Machine-learning estimates for materials that may not exist.

Calculations on the $\mathrm{P_{S}}$ defect in mercuric sulfide (space group P3$_2$21, no. 154) with ML-r²SCAN+rVV10, against HSE06's band edges yield a depth of the defect's deepest level from the nearer band edge of 0.9 eV.

Calculations on interstitial Cu in Y14MoO24 (space group P1) with ML-r²SCAN, against HSE06's band edges yield a depth of the defect's deepest level from the nearer band edge of 1.6 eV.